# Values estimated by a neural network for possibly hypothetical materials

* Mo2Zn2Si3 (molybdenum zinc silicide) (space group #63): ML-r2SCAN imaginary part of the dielectric function at 633 nm 17.8
* Nb6MoGe (space group Cmmm): ML-r2SCAN imaginary part of the dielectric function at 633 nm 28.3
* La-Al-Zn-Pd compound La2Al10Zn2Pd17 (space group #164): ML-r2SCAN imaginary part of the dielectric function at 633 nm 11.0
* Nb3CrNi10Ir2Au (space group P-3m1): ML-r2SCAN imaginary part of the dielectric function at 633 nm 36.3
* Ba-Ca-Mg-Ga compound BaCa2Mg2Ga2 (space group #166): ML-r2SCAN imaginary part of the dielectric function at 633 nm 19.1
* BaCaRhSi (space group R3m): ML-r2SCAN+rVV10 imaginary part of the dielectric function at 633 nm 8.8
* Sn-Ag-Ga compound SnAg6Ga6 (space group #162): ML-r2SCAN imaginary part of the dielectric function at 633 nm 21.3
* Ca5Ag6In (space group Immm): ML-r2SCAN imaginary part of the dielectric function at 633 nm 9.5